ML-r2SCAN meta-GGA gives Be3MoN4 (P31m) an electronic permittivity of 6.84. ML-PBEsol+U, on the structure from r²SCAN+rVV10 gives CsLiUP2S8 (No. 22) an electronic permittivity of 4.64. ML-HSE06 hybrid DFT gives Ba2CaMg6Tl3I15 (P21/m) an electronic permittivity of 4.60. ML-HSEsol predicts that Cu2ZnSiTe4 (I-42m) has an electronic permittivity of 9.3. ML-r²SCAN+U and HSE06 gives HfTi2O5 (C2/m) an electronic permittivity of 4.62. ML-HSE06 hybrid DFT predicts that Ba2Mg2HgO5 (No. 2) has an electronic permittivity of 3.64. ML-HSE06 hybrid DFT predicts that CaY2Ag2O5 (No. 59) has an electronic permittivity of 4.02. ML-HSE06 hybrid DFT gives Mg4MnGa6GeTe15 (No. 1) an electronic permittivity of 7.63. ML-HSE06 hybrid DFT gives BiCd4O(GaO3)3 (No. 8) an electronic permittivity of 4.21. ML-r2SCAN meta-GGA predicts that Sr2BiScO6 (P21/c) has an electronic permittivity of 4.43. ML-r²SCAN and HSE06 gives BaAl2Si2O7F2 (No. 62) an electronic permittivity of 2.56. ML-HSE06 hybrid DFT predicts that SrCuVO4(OH) (No. 19) has an electronic permittivity of 3.66. ML-r²SCAN and HSE06 predicts that Sr4Os2O9 (No. 14) has an electronic permittivity of 4.52. ML-r2SCAN meta-GGA gives Mg2Sc2Se5 (No. 21) an electronic permittivity by r2SCAN of 7.12. ML-r²SCAN and r²SCAN+rVV10 predicts that C8H6CrO4 (P-1) has an electronic permittivity of 3.14. ML-HSE06 hybrid DFT predicts that SnMnFeF7 (No. 14) has an electronic permittivity of 2.58. ML-r2SCAN meta-GGA gives InNbF6 (No. 225) an electronic permittivity of 2.24. ML-r²SCAN and r²SCAN+rVV10 predicts that C4H6CoN14 (No. 2) has an electronic permittivity of 3.40. ML-r²SCAN+U and HSE06 predicts that NiTiTaO6 (No. 102) has an electronic permittivity of 6.47. ML-r2SCAN meta-GGA predicts that BaGe2 (No. 14) has an electronic permittivity by r2SCAN of 14.4. ML-HSE06 hybrid DFT gives Ca4CdTe3AsSe2 (No. 1) an electronic permittivity of 7.52. ML-r²SCAN and r²SCAN+rVV10 gives Li7Tl28As9F36 (No. 87) an electronic permittivity of 5.76. ML-PBEsol+U gives NiMoO4 (P2/c) an electronic permittivity of 6.60. ML-HSE06 hybrid DFT predicts that Zn2Co3IrS8 (P-1) has an electronic permittivity of 10.7.